Machine-learning estimates for materials that may not exist (not first-principles results).

ML-r2SCAN run on FeNb on amorphous ZrO2 (remark: a learned potential made the glass) finished: unrelaxed work of separation = 3.20 J/m²
ML-r2SCAN run on Al₂O₃–crystalline IrNb interface (remark: a learned potential made the glass) finished: unrelaxed work of separation = 3.34 J/m²
ML-r2SCAN run on HfO₂–crystalline HfMgN₂ interface (remark: a learned potential made the glass) finished: unrelaxed work of separation = 2.45 J/m²
ML-r2SCAN run on HfSiO₄–largely disordered TiTl interface, with 2 interfacial O atoms per nm² (remark: a learned potential made the glass) finished: unrelaxed work of separation = 1.68 J/m²
ML-r2SCAN run on SiO₂–Sn₃Tc interface (remark: a learned potential made the glass) finished: unrelaxed work of separation = 0.04 J/m²
ML-r2SCAN run on SiO₂–crystalline ScZrN₂ interface (remark: a learned potential made the glass) finished: unrelaxed work of separation = 1.31 J/m²
ML-r2SCAN run on LaTa on amorphous Al2O3 with 4.5 O/nm² between them (remark: a learned potential made the glass) finished: unrelaxed work of separation = 2.73 J/m²
ML-r2SCAN run on ZrO₂–largely disordered NiZr interface, with 4.5 interfacial O atoms per nm² (remark: a learned potential made the glass) finished: unrelaxed work of separation = 4.09 J/m²
ML-r2SCAN run on Al₂O₃–crystalline TaAlN₂ interface, with 4.5 interfacial O atoms per nm² (remark: a learned potential made the glass) finished: unrelaxed work of separation = 4.48 J/m²
ML-r2SCAN run on ZrO₂–Ag₃Ca interface (remark: a learned potential made the glass) finished: unrelaxed work of separation = 1.98 J/m²
ML-r2SCAN run on IrRh on amorphous ZrO2 (remark: a learned potential made the glass) finished: unrelaxed work of separation = 1.81 J/m²
ML-r2SCAN run on HfO₂–crystalline Ti₃ReN₄ interface, with 7 interfacial O atoms per nm² (remark: a learned potential made the glass) finished: unrelaxed work of separation = 4.47 J/m²